Properties predicted by machine learning for materials that may not exist:

ML-r2SCAN meta-GGA run on Au1 Ge2 Sr1 Zn1 (I4̄m2) finished: lowest plasma frequency = 4.51 eV
ML-r2SCAN meta-GGA run on Ca3 Ga1 Mg4 Pt6 Y1 (Immm) finished: lowest plasma frequency = 3.19 eV
ML-r2SCAN meta-GGA run on Co1 La1 Zn3 (P2₁/m) finished: lowest plasma frequency = 2.00 eV
ML-r2SCAN+rVV10 run on Al1 Ba2 Sn2 (Ibam) finished: lowest plasma frequency = 1.38 eV